Predictions of a model fitted to DFT for materials that may not exist (not first-principles results):

Within ML-DFT-HSE06, Cd₃InS₂Se₂ (P2₁) is found to have an estimated bandgap of 0.10 eV.

BrO₉Pb₂Sb₃ (P3̄) was studied in ML-DFT-HSE06, where its estimated bandgap equals 2.97 eV.

Bi₃GeLa₃Pd₃S₁₇ (P1̄) was studied in ML-GW (G0W0@r2SCAN), where its estimated bandgap equals 1.51 eV.

Within ML-DFT-HSE06, CuMnS₄Sn (Imma) is found to have an estimated bandgap of 0.00 eV.

Within ML-DFT-HSE06, AgFO (P4̄b2) is found to have an estimated bandgap of 1.95 eV.

RaCeO3 (Imma) was studied in ML-DFT-HSE06, where its estimated bandgap equals 4.05 eV.

Within ML-DFT-HSE06, Bi₃Ge₅Te₃ (Pc) is found to have an estimated bandgap of 0.00 eV.

AsO₇RbSi₂ (P4₂/m) was studied in ML-DFT-HSE06, where its estimated bandgap equals 5.86 eV.

Within ML-DFT-HSE06, Na3MoN3 (Cmc21) is found to have an estimated bandgap of 2.53 eV.

CaAg2GeS4 (Ama2) was studied in ML-DFT-HSE06, where its estimated bandgap equals 2.18 eV.

Within ML-DFT-HSE06, Ba9Bi2W4O24 (P21/c) is found to have an estimated bandgap of 3.20 eV.

Within ML-DFT-HSE06, CrFeNiO₆Sn (R3) is found to have an estimated bandgap of 3.33 eV.

Within ML-DFT-HSE06, BaGa₂₆O₅Ti₁₀ (I4/mmm) is found to have an estimated bandgap of 0.00 eV.

Within ML-DFT-HSE06, Tl4SnI6 (P4/mnc) is found to have an estimated bandgap of 2.14 eV.

Within ML-GW (G0W0@r2SCAN), C₃F₂O₃Os (P3₁) is found to have an estimated bandgap of 6.60 eV.

BaBiO₅SbZn (Ama2) was studied in ML-DFT-HSE06, where its estimated bandgap equals 3.25 eV.

Within ML-DFT-HSE06, Ag₄P₂S₇ (C2/c) is found to have an estimated bandgap of 2.93 eV.

Within ML-DFT-HSE06, C₄Ni₃O₁₂Sr (R32) is found to have an estimated bandgap of 5.12 eV.

Bi₄S₃Se₃ (P6₃/mmc) was studied in ML-GW (G0W0@HSE06), where its estimated bandgap equals 1.01 eV.

Mg2SnAs17H9S23 (Pnma) was studied in ML-DFT-HSE06, where its estimated bandgap equals 2.05 eV.

Within ML-G0W0 with spin-orbit coupling, Al₆Bi₄H₆O₁₈Sc₂Se₃ (P1) is found to have an estimated bandgap of 2.83 eV.

Fr₃H₆Lu (P2₁/c) was studied in ML-DFT-HSE06, where its estimated bandgap equals 3.63 eV.

Within ML-DFT-HSE06, Al₂Bi₆HgSe₁₁Te₂ (P2₁) is found to have an estimated bandgap of 1.52 eV.

Within ML-DFT-HSE06, Hf₅N₇Na (Cmcm) is found to have an estimated bandgap of 1.46 eV.

K3Rb3Li2La2O9 (Fdd2) was studied in ML-DFT-HSE06, where its estimated bandgap equals 3.38 eV.

Sc15W16AsN48 (R3) was studied in ML-GW (G0W0@r2SCAN), where its estimated bandgap equals 1.46 eV.

Within ML-DFT-HSE06, BBi₃Mg₂O₈ (P2₁/m) is found to have an estimated bandgap of 3.02 eV.

Within ML-DFT-HSE06, Si3PSe (C2/m) is found to have an estimated bandgap of 1.20 eV.

Bi₂InIrSb₅Sn₄ (Pmmn) was studied in ML-DFT-HSE06, where its estimated bandgap equals 0.00 eV.

Within ML-DFT-HSE06, AsCdFrHRb (P2₁/m) is found to have an estimated bandgap of 1.51 eV.

Within ML-DFT-HSE06, CsFeO₅S (P3₁21) is found to have an estimated bandgap of 4.04 eV.

Within ML-DFT-HSE06, AsCo₂MgN (Cmcm) is found to have an estimated bandgap of 0.00 eV.